Surrogate-model predictions

Compound  Functional  Remark  Work of separation [J/m²]
film of Be(0001) on VSi<sub>2</sub>(11−21)  surrogate r2SCAN+rVV10  this method has passed no lab check, and failed one on pairs that react  2.77
film of Sr(111) on ZnO(11−20)  surrogate r2SCAN+rVV10  this method failed a lab check: a work of adhesion's change between two substrates  1.58